Machine-learning estimates, not calculations

According to surrogate r2SCAN+rVV10, 4H-type SiC(10−10) with an Os(0001) overlayer (remark: this method failed its lab check) has an ideal work of separation of 3.39 J/m².

At the surrogate r2SCAN+rVV10 level, the cubic PrCd(100)/cubic LaMg(100) interface shows an ideal work of separation of 2 J/m².